Rough figures, taken from calculations and perturbed at random

1. β-Si3N4, Ge_Si substitutional defect adjacent to P on the Si sublattice: approximate HSE06 (remark: Ge_Si–P_Si(-5) has rearranged away from the named sites; some electrons of Ge_Si–P_Si(-5) may be the host's own; Ge_Si–P_Si(-5) may not be converged; some electrons of P_Si(-3) may be the host's own) charge-conserving binding energy for Ge_Si(-2) + P_Si(-3) → Ge_Si–P_Si(-5) -1.77 eV
2. HfZrO4 (Pc), titanium on the hafnium site, an ordered alloy: approximate HSE06 (remark: the host may rearrange around Ti_Hf(+2)) depth of the +2/+1 level below the CBM 5.59 eV
3. SrTiO3, diffusing W interstitials [+6], tetragonal: approximate r2SCAN (remark: In r2SCAN a form with the displaced host atom further from the guest, or the host further rearranged, lies up to 0.1 eV below the lowest compact form) migration barrier (in all three dimensions) 3.86 eV
4. 4H-SiC, chlorine on the carbon site next to vanadium on the silicon site: approximate HSE binding energy (positive if they attract) (Cl_C(+2) + vanadium_Si(0) → Cl_C–vanadium_Si(+2)) 2.66 eV
5. wurtzite AlN, O atom occupying a N site paired with a N_i interstitial: approximate HSE06 energy gain upon O_N(+1) + N_i(-1) → O_N–N_i(0) 1.22 eV
6. rutile SnO2, Nb_Sn substitution next to the tin vacancy: approximate HSE06 (remark: the host may rearrange around Nb_Sn–v_Sn(0); Nb_Sn–v_Sn can rearrange into a lower defect) transition level above valence band (0/-2) 2.09 eV
7. HfO2 (P21/c), interstitially diffusing W in the +2 charge state, monoclinic: approximate r2SCAN (remark: The program warned of excitonic_instability at the lowest form or on the highest hop, so an electronic state may not be the lowest; At the highest saddle the closed shell isn't the lowest electronic state; If the spin changes on the way, to 2 unpaired electrons, the barrier in r2SCAN could be as low as 2.65 eV; If the spin changes on the way, to 2 unpaired electrons, the barrier in HSE06 could be as low as 2.78 eV) rate-limiting migration barrier (along [1 0 1]) 3.51 eV
8. zinc-blende SiGe (F-43m), extra, interstitial F atom beside a B_Ge substitution, an ordered alloy: approximate HSE06 (remark: B_Ge–F_i(0) can rearrange into a lower defect; B_Ge–F_i can rearrange into a lower defect) position of the 0/-2 level above the VBM 1.01 eV